Approximate values from a learned model (not first-principles results)

ML-HSE06 run on triclinic PdRbF₅ (P1̄) finished: high-frequency dielectric constant = 2.52
ML-r²SCAN with HSE06 band edges run on AlN (101̄0)–HfRh interface (remark: this method failed a lab check) finished: E_c − E_F at the interface = 2.60 eV
ML-r²SCAN run on cubic CdGa₂Se₄ (cadmium gallium selenide) (Fd3̄m) finished: bulk modulus B_0 = 67 GPa
ML-r²SCAN+rVV10 run on orthorhombic Rb₂CrF₈ (Pnma) finished: formation energy per atom = -2.59 eV per atom
ML-HSE06 run on CsGeON (Pca21) finished: high-frequency dielectric constant = 3.44
ML-r²SCAN run on orthorhombic WGa (Pnma) finished: predicted energy band gap = 0.00 eV
ML-r²SCAN run on Zr (P63/mmc), dilute Ni solute finished: ΔH_sol (elemental solute reference) = 0.60 eV
ML-r²SCAN run on MgAl4ZnO8 (R3), at 300 K finished: phonon thermal conductivity of the isotopically pure crystal = 16.7 W/m-K
ML-r²SCAN+rVV10 run on a-Zn-In-Ga-O (cation ratio Zn:In:Ga = 49:27:24) (remark: a learned potential made the glass) finished: energy of formation ΔE_f = -1.73 eV per atom
ML-r²SCAN run on ZrO₂–CrHf interface (remark: a learned potential made the glass) finished: unrelaxed work of separation = 4.09 J m-2
ML-r²SCAN run on orthorhombic CaY₂BeO₅ (Pnma) finished: formation energy per atom = -3.46 eV per atom
ML-r²SCAN run on Y dissolved in Co (hcp) at 600 K finished: grain boundary segregation free energy = -1.37 eV
ML-r²SCAN+rVV10 run on orthorhombic PbHo₂S₄ (Pnma), S/Ho site exchange, charge: 0 finished: swap energy ΔE_swap for two nearby atoms = 5.93 eV
ML-r²SCAN run on a-SiO₂/a-HfO₂ heterostructure with a ternary oxide interlayer of 75 cation% W and 25 cation% Ta (remark: a learned potential made the glass; this method failed a lab check; the HfO2 is largely crystalline) finished: gate threshold voltage shift = -0.216 V
an ML model of a dielectric-dependent hybrid with spin–orbit coupling run on interface of AgNbO₃ with KNbO₃ (substrate: LaScO₃(001)) (remark: this method failed a lab check) finished: valence band lineup (AgNbO₃ measured from KNbO₃) = 0.52 eV
ML-r²SCAN+rVV10 run on triclinic ordered Sr₅CBr₁.₅Cl₄.₅O₄ (P1̄) finished: CBM effective mass = 0.66 m_0
ML-RPBE run on CaLaRh2Al4 (Amm2), (100) surface finished: energy of adsorption of CH₃ (GGA-RPBE) = 0.43 eV
ML-r²SCAN run on Al₂O₃–largely disordered Ru₃Lu interface (remark: a learned potential made the glass; this method failed a lab check) finished: EWF = 4.01 eV
ML-r²SCAN run on Ca2AgCd (Cmcm) finished: predicted energy band gap = 0.00 eV
ML-r²SCAN+rVV10 run on monoclinic K₂La₂ZrSe₆ (C2/m) finished: predicted energy band gap = 1.98 eV
ML-r²SCAN+rVV10 with HSE06 band edges run on chalcopyrite AgAlTe₂ (101)/tetragonal WO₃ (001) heterojunction finished: valence band lineup (AgAlTe₂ measured from WO₃) = 2.08 eV
ML-r²SCAN+rVV10 run on Th3DyC4 (C2/m), (31-1) surface finished: surface energy = 1.15 J m-2
ML-r²SCAN+U run on Tl2PuO2Cl4 (C2/m) finished: modulus of rigidity (G) = 8.0 GPa
an ML model of a learned potential run on amorphous Sr55Sb42Ta3 oxynitride with 34% N finished: dens. = 4.67 g/cm3
ML-RPBE run on tetragonal NiCuIn₂(111) slab (P4/mmm) finished: energy of adsorption of CO (GGA-RPBE) = -1.04 eV
ML-r²SCAN run on trigonal BiGePaO₆ (P312) finished: optical dielectric constant calculated with r2SCAN = 5.09
ML-HSE06 run on La2MgTiO6 (P21/c), N on O's site (remark: further charges may be stable) finished: ε(0/1-) − E_v = 1.80 eV
ML-r²SCAN+U run on triclinic Rb₄CrO₄ (P1̄) finished: hole effective mass m_p* = 13.3 m_0
ML-r²SCAN with HSE06's shift run on a-Hf–Sb–Te (43 at.% Hf, 10 at.% Sb and 47 at.% Te) (remark: a learned potential made the glass; this method failed a lab check) finished: predicted Tauc gap energy E_T = 1.77 eV
ML-r²SCAN+rVV10 run on R-3m HgIn(01-12) on R-3 SbI3(0001) (remark: this method failed a lab check) finished: work per unit area to separate the interface into two free surfaces = 0.30 J m-2
ML-r²SCAN run on orthorhombic SrDy₂O₄(001) slab (Pmmn), from the bulk band edges (remark: 4f levels left out) finished: valence band maximum below the vacuum level = 5.61 eV
ML-r²SCAN+rVV10 run on trigonal V₆C₅ (0001)/zircon-type HfSiO₄ (100) (remark: this method failed a lab check) finished: work per unit area to separate the interface into two free surfaces = 1.50 J m-2